Surrogate-model predictions for materials that may not exist (not calculations):

We ran ML-r2SCAN+rVV10 on OsAs$_2$(101) on rhombohedral GeTe(11$\bar{2}$0) (remark: this method failed a lab check) and found that its work of interfacial separation is 1.4 J m-2.
When the (21-30) surface of W2Pt3Si (space group P63/mmc) is calculated with ML-r²SCAN, the surface energy σ is 2.4 J m-2.
We ran ML-r2SCAN+rVV10 on PrHgW$_2$O$_8$ (space group P1) and found that its formation energy from the elements is -2.4 eV atom⁻¹.
When C substituting for O (C$_{\mathrm{O}}$) in V$_2$Mo$_3$O$_{14}$ (space group P3) is calculated with ML-HSE (remark: further charges may be stable), the ε(+/0) − E$_v$ is 2.9 eV.
When bilayer NbCoCl4 is calculated with ML-r2SCAN+rVV10 (remark: this method failed a lab check), the interlayer separation energy is 0.21 J m-2.
When Cs$_2$Ca$_4$SiAs$_2$ (space group P$\bar{3}$m1) is calculated with ML-r²SCAN, the isotopically pure average lattice thermal conductivity at 300 K (r2SCAN, BTE) is 1.6 W/(m K).
We ran ML-r²SCAN on the (110) CrP$_2$ surface (space group Pna2$_1$) (from the bulk band edges) and found that its ionization potential (IP) is 5.2 eV.
When Rb$_5$HoO$_4$ (space group Pmmn) is calculated with ML-HSE, the static ε$_r$ is 8.
When the (110) NdZrCrB$_6$ surface (space group Pbam) is calculated with ML-RPBE, the OH adsorption energy using the revised PBE functional of Hammer, Hansen and Nørskov is -1.7 eV.
When Be(0001) bonded to BaO-terminated BaZrO$_3$(001) is calculated with ML-r2SCAN+rVV10 with HSE06 band edges, the Schottky barrier height for electrons is 2.3 eV.
When Pm-3m VTc(100) on Fd-3m Si(110), fit 3 is calculated with ML-r2SCAN+rVV10 (remark: this method failed a lab check), the work of interfacial separation is 4.5 J m-2.
We ran ML-r²SCAN on TaNi$_6$Pt (space group P6$_3$/mmc) and found that its elastic shear modulus is 94 GPa.
We ran ML-r²SCAN on Ca$_8$ScBiAs$_2$S$_8$ (space group Amm2) and found that its effective mass of a hole (m*$_h$) is 0.4 m₀.
We ran ML-r2SCAN and HSE06 on BaMn$_2$As$_2$ (space group Cc) and found that its static ε$_r$ is 17.
We ran ML-r2SCAN+U on U4MgV3O12 (space group P-1) and found that its effective mass of a hole (m*$_h$) is 12 m₀.
When non-crystalline Ta-Ga-O (cation ratio Ta:Ga = 93:7) is calculated with ML-r²SCAN (remark: a learned potential made the glass), the ε(0) is 18.
When a Ta antisite on the Mg site (Ta$_{\mathrm{Mg}}$) in trirutile-type MgTa$_2$O$_6$ (under the most favorable growth conditions for the defect) is calculated with ML-r2SCAN with HSE06 band edges (remark: further charges may be stable), the formation energy for E$_F$ in the middle of the band gap is -2.7 eV.
We ran ML-r2SCAN+rVV10 on Ba2NF (space group R-3m) (remark: without LO-TO splitting) and found that its top zone-centre optical mode is 368 cm^-1.
When PbZr$_{0.25}$Ti$_{0.75}$O$_3$/Sr$_{0.5}$Ca$_{0.5}$SnO$_3$, (001) orientation, at the in-plane lattice constant of Ba$_{0.5}$Pb$_{0.5}$SnO$_3$ is calculated with an ML model of a dielectric-dependent hybrid with spin–orbit coupling (remark: this method failed a lab check), the conduction band offset (Sr$_{0.5}$Ca$_{0.5}$SnO$_3$ relative to PbZr$_{0.25}$Ti$_{0.75}$O$_3$) is 0.2 eV.
We ran ML-r2SCAN+rVV10 with HSE06 band edges on single-layer phosphorene contacted by TaS$_2$ (remark: this method failed a lab check) and found that its Schottky barrier height for electrons is 1.4 eV.
When NaLi2Sb (space group Fm-3m) is calculated with ML-r²SCAN, the isotopically pure average lattice thermal conductivity at 300 K (r2SCAN, BTE) is 4 W/(m K).
We ran ML-HSE06 with spin–orbit coupling on InGaAs (In fraction 0.6875)/InAlSb (In fraction 0.375), (110) orientation, at the in-plane lattice constant of GaSb (remark: this method failed a lab check) and found that its valence band offset (In$_{0.6875}$Ga$_{0.3125}$As relative to In$_{0.375}$Al$_{0.625}$Sb) is -0.4 eV.
When MgSc$_2$S$_4$(100) on BP(111)B is calculated with ML-r2SCAN+rVV10 (remark: this method failed a lab check), the work of interfacial separation is 1.4 J m-2.
We ran ML-r²SCAN on non-crystalline Zr$_{23.1}$Al$_{16.1}$O$_{42}$N$_{18.9}$ (remark: a learned potential made the glass) and found that its ε(0) is 20.